{"compound": "SrO₂", "space_group": "P4₃32, cubic", "method": "ML-r²SCAN+D4", "static dielectric constant": 8.7}
{"compound": "Cs₂Pb₂O₃", "space_group": "I2₁3, cubic", "method": "ML-HSE06", "static dielectric constant": 9.1}
{"compound": "Li₂C₂N₈·2H₂O", "space_group": "P1̄, triclinic", "method": "ML-r²SCAN and r²SCAN+rVV10", "static dielectric constant": 4.23}
{"compound": "MgPtAl₂O₆", "space_group": "P1̄, triclinic", "method": "ML-HSE06", "static dielectric constant": 9.1}
{"compound": "Ac₂TiO₅", "space_group": "P2₁/c, monoclinic", "method": "ML-r2SCAN", "static dielectric constant": 15.5}
{"compound": "La₂Si₂O₇", "space_group": "P1̄, triclinic", "method": "ML-r²SCAN and HSE06", "static dielectric constant": 14.2}
{"compound": "C₆H₇Br₂N", "space_group": "Pmm2, orthorhombic", "method": "ML-r²SCAN and r²SCAN+rVV10", "static dielectric constant": 4.24}
{"compound": "GdAu₃Sc₄O₁₂", "space_group": "Im3̄, cubic", "method": "ML-r2SCAN", "static dielectric constant": 21.8}